Estimates, from a fitted model

Columns: ML-estimated bulk modulus B [GPa]; ML-estimated formation enthalpy [eV atom⁻¹]
FeI: 22.4, -0.27
diiron trisulfide: 62, -0.54
Ti₂GaSb (titanium gallium antimonide): 107, -0.60
LaGe₃ (lanthanum germanide): 67, -0.58
intermetallic TiZn₁₂: 88, -0.12
Al₃AgF₈ (aluminum silver fluoride): 70, -3.41
ILuO₄: 83, -1.91
molybdenum monocarbide: 351, -0.19
S₈SnV₆: 92, -1.06
Pb₂Mo₃C (lead molybdenum carbide) (P4₁32, cubic): 144, 0.11
Ta0.03W0.97B (Cmcm): 368, -0.38
Ba₁₇Ce₁₆O₅₇Se₄Tm₈: 104, -3.47
O₁₃PRb₃W₃: 62, -2.38
ScO: 173, -3.18
intermetallic Ga₀.₃Au₀.₇: 126, -0.17
SmNi₃F₉ (samarium nickel fluoride): 91, -2.84